- K₈Sr₆Lu₆SnTe₇O₄₂ (space group R3̄, #148): ML-r2SCAN B_0 136 GPa
- Mg₃Sc₂Al₆C₇Se (space group Immm, #71): ML-r2SCAN B_0 139 GPa
- Y4O3 (space group R-3m): ML-r2SCAN B_0 109 GPa
- potassium fluorohafnate (space group Fm3̄m, #225): ML-r2SCAN B_0 24.9 GPa